Estimated by a model fitted to DFT

Calculations on the Al_Hf-Be_Hf complex in monoclinic HfO2 [P21/c] with surrogate HSE06 (remark: shallow levels aren't counted) yield a transition level above valence band (+1/0) of 0.61 eV. Calculations on P on C's site next to a vacancy of Si in 4H-SiC with surrogate HSE06 (remark: shallow levels aren't counted) yield a thermodynamic 0/-1 level above the valence band of 1.74 eV.